{"formula": "Pt3Pb on In2AsP(001)", "xc": "ML-r²SCAN with HSE06 band edges", "remark": "this method failed a lab check", "electron barrier [eV]": 0.04}